Surrogate-model predictions for known or invented materials

* monoclinic AlWO4(20-1) on a cubic SrTiO3(110) substrate: ML-r2SCAN+rVV10 with HSE06 band edges VBO (film relative to the substrate) 0.41 eV